These calculated values have been blurred a little, so none is exact.

Turning to the Hf_Ga–N_O pair in β-Ga2O3 (C2/m), the approximate DFT-HSE06 binding energy of the complex (neutral pair from neutral constituents, positive means attraction) amounts to about 2.22 eV.
Estimated binding energy of the complex (neutral pair from neutral constituents, positive means attraction) for F on O's site next to Li on Zn's site in InGaZnO4 (P2/m, an ordered alloy) (approximate DFT-HSE06): 3.3 eV.
The binding energy of the complex (neutral pair from neutral constituents, positive means attraction) obtained with approximate DFT-HSE06 for the N_O–Li_i pair in monoclinic HfO2 (P21/c) is 4.8 eV.
With the approximate DFT-HSE06 functional, the binding energy of the complex (neutral pair from neutral constituents, positive means attraction) for the Sc_Al–V_Al pair in AlN (remark: Sc_Al–v_Al can rearrange into a lower defect; v_Al can rearrange into a lower defect) works out to 0.38 eV.
In the case of the F_O–Ga_Zr pair in monoclinic ZrO2 (P21/c), the binding energy of the complex (neutral pair from neutral constituents, positive means attraction) from approximate DFT-HSE06 is about 4.75 eV.
Using approximate DFT-HSE06, we find that the binding energy of the complex (neutral pair from neutral constituents, positive means attraction) for C on Si's site next to Mg on Si's site in β-Si3N4 (P63/m) is about 2.36 eV.
Result for the Te_As–V_In pair in CuAu-I ordered InGaAs2 (P-4m2, ordered alloy phase) (remark: v_In can rearrange into a lower defect), approximate DFT-HSE06 level, binding energy of the complex (neutral pair from neutral constituents, positive means attraction): about 1.57 eV.
